# Predictions of a model fitted to DFT for real and hypothetical materials (not calculations)

We ran ML-HSE06 hybrid DFT on the (111) surface of GdYLu2O6 [C2/c] (from the bulk band edges) and found that its E_vac − E_VBM is 6.57 eV. We ran ML-r2SCAN meta-GGA on Sr2Hf10UTa4N23 [Pm] and found that its predicted electronic band gap is 0.38 eV. We ran ML-r²SCAN, quasi-harmonic to first order on Mg6SnO8 [Fm-3m] and found that its αV/3 at 300 K (r2SCAN) is 10.9 ppm/°C. When silver vacancy diffusion in Ag2CdSnSe2S2 [C2] (ion charge: 1, path: the easiest) is calculated with ML-HSE06 on a learned potential's paths, the E_mig is 0.53 eV. We ran ML-r2SCAN meta-GGA on CrCu3P4 [Pm] and found that its bulk modulus is 113 GPa. We ran ML-r²SCAN with HSE06 band edges on a molybdenum-for-vanadium substitution in palmierite-type barium orthovanadate (remark: further charges may be stable) and found that its E(0/1+) - E_VBM is 4.39 eV. When O migration by the vacancy mechanism in MnCu3Hg8O12 [P63/mmc] (charge: -2, path: the easiest) is calculated with ML-r²SCAN on a learned potential's paths, the E_mig is 0.89 eV. When bilayer VPS4 is calculated with ML-r²SCAN+rVV10 (remark: this method failed a lab check), the ideal work of separation is 0.246 J/m^2. We ran ML-HSE06 + spin-orbit coupling on Al0.125Ga0.875As/GaAs0.125Sb0.875 on In0.625Ga0.375P(110) (remark: this method failed a lab check) and found that its conduction band step from Al0.125Ga0.875As to GaAs0.125Sb0.875 is 0.13 eV. We ran ML-r²SCAN with HSE06 band edges on Ti3Rh5 on Ga2AsSb(110) (remark: this method failed a lab check) and found that its barrier height ΦBn is 0.11 eV. When IrRh4H [R-3m] is calculated with ML-r2SCAN meta-GGA, the predicted electronic band gap is 0.00 eV. When the (10-12) face of WV [P63/mmc] is calculated with ML-r2SCAN meta-GGA, the surface energy σ is 3.43 J/m^2. When Ac4Ti5Ni5Bi6O30 [P21] is calculated with ML-r²SCAN+U, the formation energy is -2.46 eV atom⁻¹. When CuBe2AlSe4 [I-4] is calculated with ML-r2SCAN meta-GGA, the formation energy is -0.82 eV atom⁻¹. When MgZnRhO4 [Imma] is calculated with ML-r2SCAN meta-GGA, the predicted electronic band gap is 0.00 eV. We ran ML-r2SCAN meta-GGA on magnesium ditantalate [C2/m] and found that its static dielectric constant is 15.7. When Hf15Cu3Pd8Ru4 [P1] is calculated with ML-r2SCAN meta-GGA, the free-carrier plasma frequency is 2.44 eV. We ran ML-r2SCAN meta-GGA on the (110) face of LiMgH3 [Cmcm] (from the bulk band edges) and found that its E_vac − E_VBM is 5.54 eV. When CdFeO(BO3) [P63] is calculated with ML-r²SCAN+U, the conduction-band effective mass is 24.4 m_0. We ran ML-HSE06 hybrid DFT on a copper interstitial in Ba3Nb2O2(PO4)4 [P-1] (remark: further charges may be stable) and found that its E(0/1+) - E_VBM is 3.79 eV. When SrCaZn3Cd3O8 [Pmn21] is calculated with ML-r2SCAN meta-GGA, the mean κ_lat at 300 K with no phonon–isotope scattering (r2SCAN phonon BTE) is 4.2 W/m·K. When amorphous SiO2/HfO2 with a mixed-oxide dipole layer (75% Ca, 25% Zr) is calculated with ML-r2SCAN meta-GGA (remark: a learned potential made the glass; this method failed a lab check; the HfO2 is largely crystalline), the ΔVt is -0.691 V. When melt-quenched amorphous zirconium-titanium (62 at.% Zr and 38 at.% Ti) is calculated with ML-r2SCAN meta-GGA (remark: a learned potential made the glass), the per-atom formation energy is 0.15 eV atom⁻¹. We ran ML-r²SCAN+rVV10 on a neutral selenium vacancy defect in strontium monoselenide [Fm-3m] (Se-rich chemical potentials) and found that its formation energy is 5.25 eV.